- cubic CdTe(110) grown on cubic InP(111)B: ML-r²SCAN+rVV10 with HSE06 band edges valence offset (film less substrate) 0.08 eV
- high-temperature hexagonal BaAl$_2$O$_4$(0001) grown on rhombohedral Ge$_4$As$_2$Te$_7$(0001): ML-r²SCAN+rVV10 with HSE06 band edges valence offset (film less substrate) -2.17 eV
- C2221 BaNb2O6(001) on P63/mmc MoSe2(0001), fit 2: ML-r²SCAN+rVV10 with HSE06 band edges valence offset (film less substrate) -2.14 eV
- trigonal Hf$_2$N$_2$S(01$\bar{1}$1) grown on cubic La$_2$O$_3$(110): ML-r²SCAN+rVV10 with HSE06 band edges valence offset (film less substrate) 2.31 eV
- rhombohedral KErS$_2$(10$\bar{1}$4) grown on tetragonal MgF$_2$(110): ML-r²SCAN+rVV10 with HSE06 band edges (remark: 4f levels left out) valence offset (film less substrate) 5.32 eV
- Fm-3m CaS(100) on Pm-3m BaSnO3(110): ML-r²SCAN+rVV10 with HSE06 band edges valence offset (film less substrate) 2.14 eV
- trigonal AgScSe$_2$(10$\bar{1}$2) grown on tetragonal SnO$_2$(101): ML-r²SCAN+rVV10 with HSE06 band edges valence offset (film less substrate) 2.85 eV
- B1 MgO(100) grown on tetragonal GeO$_2$(101): ML-r²SCAN+rVV10 with HSE06 band edges valence offset (film less substrate) -0.11 eV